Estimated by a model fitted to DFT

| compound | symmetry | case | theory | remark | result |
|---|---|---|---|---|---|
| zinc blende indium phosphide | - | In-site Zn paired with P-site F (ZnIn–FP) | ML-estimated HSE06 | shallow levels aren't counted | charge-state transition level (-/+) under the CBM 0.02 eV |
| wurtzite BeO | P63mc | Hf on Be's site next to Y on Be's site | ML-predicted HSE06 | shallow levels aren't counted | charge-state transition level (2-/-) under the CBM 0.55 eV |
| ferroelectric orthorhombic hafnium oxide | - | interstitial Fe paired with Hf-site Si (Fe_i–Si_Hf) | ML-estimated HSE06 | shallow levels aren't counted | charge-state transition level (3-/2-) under the CBM 0.5 eV |
| cubic BAs | F-43m | Na on B's site next to Si on B's site | ML-HSE06 | shallow levels aren't counted | charge-state transition level (-/0) under the CBM 1.1 eV |
| cubic diamond (carbon) | - | interstitial Be paired with a Ga substitutional (Be_i–Ga_C) | estimated HSE06 | shallow levels aren't counted | charge-state transition level (-/0) under the CBM 0.58 eV |
| rhombohedral LaAlO3 | R-3c | In on La's site next to Sr on La's site | ML-HSE06 | shallow levels aren't counted | charge-state transition level (0/+) under the CBM 5.03 eV |
| α-tin monoxide | - | Sn-site In paired with O-site As (InSn–AsO) | estimated HSE06 | shallow levels aren't counted | charge-state transition level (2-/-) under the CBM 0.13 eV |
| α-Al2O3 | R-3c | Mg on Al's site next to Na on Al's site | ML-predicted HSE06 | shallow levels aren't counted | charge-state transition level (-/0) under the CBM 7.01 eV |
| zinc-blende GaAs | F-43m | As on Ga's site next to interstitial K | ML-HSE06 | shallow levels aren't counted | charge-state transition level (+/2+) under the CBM 1.1 eV |
| zinc blende gallium phosphide | - | interstitial Fe paired with Ga-site Zn (Fe_i–Zn_Ga) | ML-HSE06 | shallow levels aren't counted | charge-state transition level (0/+) under the CBM 2.23 eV |
| bixbyite In2O3 | Ia-3 | vacancy of In next to interstitial Li | ML-estimated HSE06 | shallow levels aren't counted | charge-state transition level (2-/+) under the CBM 1.08 eV |
| rutile TiO2 | P42/mnm | Hf on Ti's site next to Re on Ti's site | ML-HSE06 | shallow levels aren't counted | charge-state transition level (+/2+) under the CBM 0.91 eV |
| BN | F-43m | Mo on B's site next to a vacancy of B | ML-estimated HSE06 | shallow levels aren't counted | charge-state transition level (0/+) under the CBM 4.17 eV |
| β-Ga2O3 | C2/m | Mo on Ga's site next to interstitial O | estimated HSE06 | shallow levels aren't counted | charge-state transition level (2+/3+) under the CBM 3.03 eV |
| quartz-type germanium dioxide | - | O-site N paired with O-site C (NO–CO) | ML-predicted HSE06 | shallow levels aren't counted | charge-state transition level (3+/4+) under the CBM 5.21 eV |
| sinoite (disilicon dinitride oxide) | - | Si-site Zr paired with O-site Te (ZrSi–TeO) | ML-predicted HSE06 | shallow levels aren't counted | charge-state transition level (0/+) under the CBM 4.99 eV |